Surrogate-model predictions

The C-on-O substitution as a nearest neighbour of Cl at a site normally held by O in bixbyite Sc2O3 was studied in ML-predicted HSE06, where its binding energy (positive if they attract) (C_O(+1) + Cl_O(+1) → C_O–Cl_O(+2)) equals 0.4 eV.
Within ML-predicted r2SCAN, In_int, q = +1 in SiC in F-43m (3C) is found to have a migration energy of 2.43 eV.
A pair made of a N dopant on an O site and interstitial vanadium in m-ZrO$_2$ was studied in ML-estimated HSE06, where its complex binding energy (energy released on pairing) for (N$_\text{O}$–vanadium$_\text{i}$) (q = +1) from N$_\text{O}$ (q = -1) + vanadium$_\text{i}$ (q = +2) equals 0.93 eV.
B-site Cd with an adjacent B vacancy with charge 0 in zinc-blende BAs was studied in ML-estimated r2SCAN, where its migration barrier equals 3.69 eV.
Within estimated HSE06, a nearest-neighbor pair of fluorine replacing an oxygen atom and beryllium in place of one hafnium atom in HfZrO4 in Pc (an ordered alloy) is found to have a binding energy associated with Be_Hf(0) + F_O(+1) → Be_Hf–F_O(+1) of 0.71 eV.
A nearest-neighbor pair of interstitial N and Ta replacing a Ga atom in wurtzite GaN in P63mc was studied in estimated HSE06, where its binding energy (positive if they attract) (between neutral defects) equals 2.24 eV.
Within surrogate HSE06, Ca on the Hf sublattice with Ca on the Hf sublattice as its nearest neighbour in monoclinic HfO2 (remark: shallow levels aren't counted) is found to have a 0/-1 ionization level above the VBM of 1.07 eV.
Within ML-predicted HSE06, the Al vacancy and the N_i defect on neighbouring sites in wurtzite AlN (remark: shallow levels aren't counted) is found to have a (+2/+1) level measured from the valence band maximum of 1.03 eV.
Within surrogate HSE06, Co at a site normally held by Si paired with one Sn atom in place of a host Ge atom at nearest-neighbour distance in SiGe, ordered as zinc blende (the real alloy is random) (remark: shallow levels aren't counted) is found to have a 0/-1 charge-state transition energy above the VBM of 0.52 eV.
A nearest-neighbor pair of sulfur replacing an oxygen atom and iodine substituting for oxygen in quartz (SiO2) in P3221 was studied in ML-predicted HSE06, where its binding energy of the complex formed via I_O(+1) + S_O(+1) → I_O–S_O(+2) equals -0.07 eV.
Li substituting for Al next to a Na atom at an interstitial site in theta-Al2O3 was studied in ML-predicted HSE06, where its energy lowering upon pairing, Li_Al(0) + Na_i(+1) → Li_Al–Na_i(+1) equals 0.63 eV.
Within estimated HSE06, the C-on-Ge substitution and interstitial Mn side by side in diamond-cubic Ge is found to have a binding energy (positive if they attract) (C_Ge(0) + Mn_i(+2) → C_Ge–Mn_i(+2)) of 0.12 eV.
The nearest-neighbour pair of a single Cl atom replacing N and Y occupying one B site in cubic BN was studied in estimated HSE06, where its complex binding energy for total charge 0 equals 1.1 eV.
Within estimated HSE06, La on W's site next to N on S's site in tungstenite (WS2) in P63/mmc is found to have a binding energy associated with La_W(0) + N_S(-1) → La_W–N_S(-1) of 0.73 eV.
The Li_Ta-V_Ta pair in TaN (WC-type) was studied in ML-estimated r2SCAN, where its migration barrier equals 2.79 eV.
A complex of interstitial H and La at a site normally held by Ga at nearest-neighbour separation in β-Ga2O3 was studied in surrogate HSE06, where its pair binding energy at total charge +1 equals 0.18 eV.